Surrogate-model predictions

monoclinic ZrO2 (P21/c), In on Zr's site next to P on O's site; ML-predicted DFT-HSE06 (remark: shallow levels aren't counted); transition level above valence band (+6/+4) 1.46 eV
cubic GaAs, defect pair of a Be dopant on a Ga site and an As antisite on the Ga site; estimated DFT-HSE06 (remark: shallow levels aren't counted); transition level above valence band (+1/0) 0.71 eV
zinc-blende InP (F-43m), Ga on P's site next to a vacancy of In; ML-DFT-HSE06; binding energy (positive if they attract) (Ga_P(+1) + v_In(0) → Ga_P–v_In(+1)) 3.31 eV
monoclinic HfO2 (P2_1/c), defect pair of interstitial Fe and a Lu dopant on a Hf site; estimated DFT-HSE06; binding energy (positive if they attract) (between neutral defects) 3.56 eV